To the reader: each result here is what a machine-learned model estimates the named functional would give, not a calculation or measurement. Some random noise has been added.

Density functional theory with ML-DFT-HSE06 puts the total cluster binding energy for the vacancy-dopant cluster SeIn3V in diamond-cubic Ge (Fd-3m) (remark: all defects neutral) at 5.0 eV.
For the Eb (neutral pair from neutral constituents, isolated defects minus complex) of the Cr–Hf complex (Cr(Ge)–Hf(i)) in zinc-blende Si0.5Ge0.5 (long-range-ordered alloy), ML-DFT-HSE06 yields 2.5 eV.
With exchange and correlation described by ML-DFT-HSE06, the neutral-interstitial binding energy for interstitial lithium added to a vacancy with one Mg on neighbouring lattice sites in silicon-I is 1.60 eV.
When a vacancy with one Al on neighbouring lattice sites in diamond-cubic germanium with iron at an interstitial site attached is treated with ML-DFT-HSE06, the trapping energy (energy released when the neutral cluster binds one more neutral interstitial) is 2.8 eV.
For the binding energy (positive if they attract) (between neutral defects) for a defect pair of a boron substitutional and a sodium substitutional in diamond cubic silicon, the ML-DFT-HSE06 value is about 1.54 eV.
Note on the tungsten interstitial bound to a monovacancy with four C substituted in its first shell in diamond cubic Si (Fd-3m) (remark: all defects neutral): interstitial trapping energy with ML-DFT-HSE06 is 2.5 eV.
Using ML-DFT-HSE06, we find that the vacancy-dopant cluster binding energy (amount by which the neutral cluster lies below all its isolated neutral parts) for the vacancy-centred Bi3SbV cluster in diamond cubic silicon is 6.9 eV.
The ML-DFT-HSE06 functional places the pair binding energy for neutral pair from neutral constituents (positive if bound) for the iron-nitrogen pair (Fe_i–N_i) in zinc blende SiGe (F-43m, ordered alloy phase) at 1.9 eV.
ML-DFT-HSE06 puts the Eb (> 0 is attractive) for neutral defects for N_{Si}-Cr_{Si} in zinc-blende SiGe (F-43m, long-range-ordered alloy) at 1.60 eV.
Result for B on Si's site next to interstitial vanadium in diamond cubic Si (Fd-3m), ML-DFT-HSE06 level, binding energy (positive if they attract) (between neutral defects): 1.6 eV.
We report the ML-DFT-HSE06 binding energy (positive if they attract) (between neutral defects) for the B–B complex (B$_{\mathrm{Ge}}$–B$_{\mathrm{Ge}}$) in Ge (germanium) as about -0.75 eV.
Density functional theory with ML-DFT-HSE06 puts the trapping energy (energy released when the neutral cluster binds one more neutral interstitial) for a vacancy with four Mg on neighbouring lattice sites in diamond-cubic Ge (Fd-3m) with platinum at an interstitial site attached at 3.6 eV.
The ML-DFT-HSE06 result for the Eb (positive if bound) for neutral defects of a Cr-for-Si substitution paired with a Sr-for-Si substitution in zinc-blende Si0.5Ge0.5 (F-43m, chemically ordered alloy) is about 0.93 eV.
